# Machine-learning estimates (not calculations)

Formula	Symmetry	Theory	Remark	Result
Al7Fe5Ba	Imm2, #44	ML-r2SCAN meta-GGA	-	plasma energy 2.98 eV
junction between InAlP (In fraction 0.8125) and InAlAs (In fraction 0.0625), pseudomorphic on InP(001)	-	ML-HSE06 with spin–orbit coupling	this method failed a lab check	valence band step from In0.0625Al0.9375As to In0.8125Al0.1875P -0.15 eV
Ti3ZrSi4 (001)	Pm, #6	ML-RPBE	-	DFT (RPBE) adsorption energy for H* -0.13 eV
ScYF6	Fm-3m, #225	ML-HSE06 hybrid DFT	-	high-frequency dielectric constant 1.90
TaGdCa2O6 double perovskite	-	ML-r2SCAN meta-GGA	-	static k value 34.1
Zr5Y5P2Se8	Pmmm, #47	ML-r2SCAN meta-GGA	-	plasma energy 3.46 eV
CoCa2Si3 (10-11)	P6/mmm, #191	ML-r2SCAN meta-GGA	-	surface energy per unit area 1.16 J/m²
junction between GaAsP (P fraction 0.8125) and AlAsP (P fraction 0.875), pseudomorphic on GaAs(001)	-	ML-HSE06 with spin–orbit coupling	this method failed a lab check	conduction band step from GaAs0.1875P0.8125 to AlAs0.125P0.875 -0.39 eV